{"compound": "monoclinic Ni5Rh4Ir", "space_group": "#12", "method": "ML-DFT-r2SCAN", "estimated E_gap [eV]": 0.00}
{"compound": "Ag(110)/1L MoTe2", "method": "ML-r2SCAN+rVV10", "Wad (unrelaxed) [J/m2]": 0.80}